Calculated results with some random noise added

Task: estimate the approximate hybrid DFT (HSE06) result for Sn incorporated on the Ga sublattice complexed with a native N interstitial in wurtzite gallium nitride (space group #186).
Answer: complex binding energy ((Sn_Ga–N_i)[2+] from Sn_Ga[+] + N_i[+], positive = bound) -0.76 eV

Q: What does approximate hybrid DFT (HSE06) give for Si on Hf's site next to Ta on Hf's site in monoclinic HfO2 (space group P21/c)?
A: The (2+/+) defect level above the top of the valence band is 0.36 eV.